Learned estimates of DFT results for materials that may not exist

## Ca2CdF6 in C2
ML-r2SCAN+rVV10 results
predicted band gap: 5.67 eV

## crystalline Nb3MoN4/a-SiO2 interface
ML-r2SCAN results
remark: a learned potential made the glass
unrelaxed work of separation: 0.92 J/m²

## GaBi2Ru6 in Imma
ML-r2SCAN results
bulk modulus: 127 GPa

## a-Si28.6Hf9.5O33.4N28.5
ML-r2SCAN results
remark: a learned potential made the glass
static dielectric constant: 9.2

## NaSrP in P2/m
ML-r2SCAN results
bulk modulus: 37.8 GPa

## amorphous Cu38Si35Bi27 oxide
ML-r2SCAN with HSE06's shift results
remark: a learned potential made the glass; this method failed a lab check
predicted Tauc gap: 3.83 eV

## La2ThMg16Zn4 in Pmmm, paired Zn-on-Mg and Mg-on-Zn antisites, charge: 0
ML-r2SCAN results
energy to exchange two nearby atoms: -0.02 eV

## Bi3NbO7 in C2221, interstitial Na
an ML model of the study of a defect (r2SCAN, against HSE06's band edges) results
remark: further charges may be stable
defect's formation energy in mid-gap, under the growth that favours it: 1.31 eV

## (11-20) HgMnTeS surface in R3m
ML-r2SCAN results
ionization potential: 5.22 eV

## a-Si20.2Li15.1Al6.7O58
ML-r2SCAN+rVV10 results
remark: a learned potential made the glass
density: 2.40 g/cm³

## Sr4Sb2O in I4/mmm, vacancy on the O sublattice (V(O))
ML-r2SCAN+rVV10 with HSE06 band edges results
remark: further charges may be stable
transition level above valence band (+1/0): 1.27 eV

## F-43m ZnSe(100) on R-3m RbNdS2(0001)
ML-r2SCAN+rVV10 with HSE06 band edges results
remark: 4f levels left out
valence offset (film less substrate): -0.55 eV

## Ni3SnTe2 in Cmcm
ML-HSE06 results
predicted band gap: 0.00 eV

## carbon in P63/mmc, manganese dissolved at low concentration
ML-r2SCAN+rVV10 results
heat of solution from its element: 5.04 eV

## tetragonal Ta2B(001)/monoclinic La2Si2O7(001) interface, lattice match 3
ML-r2SCAN+rVV10 with HSE06 band edges results
remark: this method failed a lab check
electron barrier: 2.68 eV

## Cu(111) coating on Sc2O3(110) (bixbyite type)
ML-r2SCAN+rVV10 with HSE06 band edges results
electron barrier: 2.40 eV

## Cd4In2SiO9 in P63/mmc, O-on-In antisite (O(In))
an ML model of the study of a defect (r2SCAN, against HSE06's band edges) results
remark: further charges may be stable
defect's formation energy in mid-gap, under the growth that favours it: 5.36 eV

## ordered AlZn0.5Hg0.5TeP in P21, Te-on-P antisite (Te(P)), in the growth limit that most favours this defect
ML-r2SCAN+rVV10 with HSE06 band edges results
remark: further charges may be stable
formation energy with Fermi level in mid gap: 0.66 eV

## amorphous germanium-silicon-arsenic-selenium (15 at.% Ge, 20 at.% Si, 9 at.% As and 56 at.% Se)
ML-HSE06 results
remark: a learned potential made the glass
predicted gap without tail states: 2.37 eV

## ErBiO4 in P2/c, Er migration by the interstitial mechanism, charge: 2, path: the easiest
ML-HSE06 on a learned potential's paths results
migration barrier: 1.34 eV

## Sb4O5Cl2 in P21/c
ML-HSE06 results
electronic permittivity: 4.46

## FrLaF4 in P4/mmm
ML-r2SCAN results
hole mass: 4.3 m_e

## Mn3Se4 in P63/m, neutral vacancy on the Se sublattice (V(Se)), at the Se-rich extreme
ML-r2SCAN results
formation energy: 1.74 eV

## LiCaMgGeN3 in C2/m
ML-r2SCAN results
electronic permittivity by r2SCAN: 4.81

## (112) MgSc37Ga5Co15Ru4 surface in P4/mmm
ML-r2SCAN results
surface energy: 1.57 J/m2

## Ba3Hf/a-Al2O3 interface, with 4.5 O/nm² at the interface
ML-r2SCAN results
remark: a learned potential made the glass
unrelaxed work of separation: 2.47 J/m²

## β-(Al0.625Ga0.375)2O3/β-Ga2O3 heterojunction, (001) orientation, at the in-plane lattice constant of β-Al1.25In0.25Ga0.5O3
an ML model of a dielectric-dependent hybrid with spin–orbit coupling results
remark: this method failed a lab check
hole barrier from the first layer into the second: -0.19 eV

## Al8Mo3SeO24 in P-3
ML-HSE06 results
electronic permittivity: 3.93

## (211) CuCo2Se4 surface in Fd-3m
ML-r2SCAN results
surface energy: 0.82 J/m2

## CeIrH6 in R-3m
ML-r2SCAN results
electronic permittivity: 6.73

## a-La30.1Ba6.9Hf3.7O59.3
ML-r2SCAN+rVV10 results
remark: a learned potential made the glass
formation energy: -3.57 eV/atom

## crystalline Ru3Ti/a-ZrO2 interface
ML-r2SCAN results
remark: a learned potential made the glass; this method failed a lab check
effective work function: 4.17 eV